Estimates for ideal, clean interfaces

According to ML-predicted r2SCAN+rVV10, YbHg(100) (Pm-3m) grown on Rh(111) (Fm-3m) has an ideal work of separation of 3.48 J m-2.
At the ML-predicted r2SCAN+rVV10 level, SrMg(100) (Pm-3m) grown on TmAu(110) (Pm-3m) shows an ideal work of separation of 1.69 J m-2.
According to ML-predicted r2SCAN+rVV10, Lu2WO6(100) (P2/c) grown on BN(110) (F-43m) has an ideal work of separation of 0.96 J m-2.
At the ML-predicted r2SCAN+rVV10 level, NbSb2(20-1) (C2/m) grown on Tm2O2S(01-11) (P-3m1) (remark: this method failed a lab check: work of separation) shows an ideal work of separation of 1.14 J m-2.
According to ML-predicted r2SCAN+rVV10, Nb4N5(100) (I4/m) grown on GaS(0001) (P63/mmc) (remark: this method failed a lab check: work of separation) has an ideal work of separation of 0.65 J m-2.
At the ML-predicted r2SCAN+rVV10 level, Au(110) (Fm-3m) grown on TaRu(111) (P4/mmm) shows an ideal work of separation of 4.07 J m-2.
According to ML-predicted r2SCAN+rVV10, Ir3Si(001) (I4/mcm) grown on Ir(111) (Fm-3m) has an ideal work of separation of 5.16 J m-2.
According to ML-predicted r2SCAN+rVV10, P42/mnm FeGa3(001) on Fm-3m PbSe(100) has an ideal work of separation of 0.9 J m-2.
At the ML-predicted r2SCAN+rVV10 level, BaPd(010) (Cmcm) grown on CoAl(110) (Pm-3m) shows an ideal work of separation of 1.55 J m-2.
At the ML-predicted r2SCAN+rVV10 level, NdOCl(001) (P4/nmm) grown on SrSe(100) (Fm-3m) shows an ideal work of separation of 0.25 J m-2.
At the ML-predicted r2SCAN+rVV10 level, I41/amd Sn(100) on R-3 Ba2BiSbO6(10-14) (remark: this method failed a lab check: work of separation) shows an ideal work of separation of 0.84 J m-2.
According to ML-predicted r2SCAN+rVV10, LaPb3(111) (Pm-3m) grown on Nb3Pt(111) (Pm-3n) has an ideal work of separation of 2.77 J m-2.
According to ML-predicted r2SCAN+rVV10, I-42d CuGaSe2(110) on I-42d MgSiAs2(110) has an ideal work of separation of 0.72 J m-2.
According to ML-predicted r2SCAN+rVV10, P21/c Co2Al9(101) on P63mc AlN(0001)A (remark: this method failed a lab check: work of separation) has an ideal work of separation of 3.83 J m-2.
At the ML-predicted r2SCAN+rVV10 level, PdHg(101) (P4/mmm) grown on ZrSiO4(110) (I41/amd) (remark: this method failed a lab check: work of separation) shows an ideal work of separation of 0.54 J m-2.
At the ML-predicted r2SCAN+rVV10 level, Nb2Se(001) (C2/m) grown on Au(111) (Fm-3m) shows an ideal work of separation of 1.41 J m-2.
According to ML-predicted r2SCAN+rVV10, Cmcm HfSi2(010) on Fm-3m LuS(100) has an ideal work of separation of 3.16 J m-2.
At the ML-predicted r2SCAN+rVV10 level, Cu2SnTe3(010) (Imm2) grown on CeO2(110) (Fm-3m) (remark: this method failed a lab check: work of separation) shows an ideal work of separation of 0.44 J m-2.
At the ML-predicted r2SCAN+rVV10 level, MnIr(112) (P4/mmm) grown on Mg3Sb2(0001) (P-3m1) (remark: this method failed a lab check: work of separation) shows an ideal work of separation of 2.51 J m-2.
According to ML-predicted r2SCAN+rVV10, I-42d AgGaS2(110) on Pbcm CaNb2O4(010) has an ideal work of separation of 1.14 J m-2.
According to ML-predicted r2SCAN+rVV10, ZrSi2(001) (Cmcm) grown on Pd4S(110) (P-421c) has an ideal work of separation of 4.11 J m-2.
According to ML-predicted r2SCAN+rVV10, I-42m Cu2ZnGeSe4(001) on Pnma Sr2Sn(001) has an ideal work of separation of 1.22 J m-2.
At the ML-predicted r2SCAN+rVV10 level, MoO2(100) (P21/c) grown on AlAs(110) (F-43m) (remark: this method failed a lab check: work of separation) shows an ideal work of separation of 1.21 J m-2.
According to ML-predicted r2SCAN+rVV10, V2B3(010) (Cmcm) grown on SiC(100) (F-43m) (remark: this method failed a lab check: work of separation) has an ideal work of separation of 5.8 J m-2.
According to ML-predicted r2SCAN+rVV10, R3m NiS(11-20) on I4/mmm NbGa3(001) has an ideal work of separation of 2.31 J m-2.
According to ML-predicted r2SCAN+rVV10, Al(111) (Fm-3m) grown on Dy(10-10) (P63/mmc) has an ideal work of separation of 2.33 J m-2.
At the ML-predicted r2SCAN+rVV10 level, Ta2Se3(10-1) (P21/m) grown on Mg(10-10) (P63/mmc) shows an ideal work of separation of 0.69 J m-2.
At the ML-predicted r2SCAN+rVV10 level, Co2FeAl(110) (Fm-3m) grown on CuAlSe2(101) (I-42d) (remark: this method failed a lab check: work of separation) shows an ideal work of separation of 1.58 J m-2.
According to ML-predicted r2SCAN+rVV10, the TaN-terminated Ta2N(10−11)–TiAl(101) interface (remark: this method has passed no lab check, and failed one on pairs that react) has an ideal work of separation of 3.1 J m-2.
At the ML-predicted r2SCAN+rVV10 level, Zn(10-10) (P63/mmc) grown on CaCrO4(100) (I41/amd) (remark: this method failed a lab check: work of separation) shows an ideal work of separation of 0.55 J m-2.
According to ML-predicted r2SCAN+rVV10, Bi(01-15) (R-3m) grown on CaCd2As2(0001) (P-3m1) (remark: this method failed a lab check: work of separation) has an ideal work of separation of 0.53 J m-2.
At the ML-predicted r2SCAN+rVV10 level, Nb3Sn(110) (Pm-3n) grown on Sr3GeO(100) (Pnma) (remark: this method failed a lab check: work of separation) shows an ideal work of separation of 1.9 J m-2.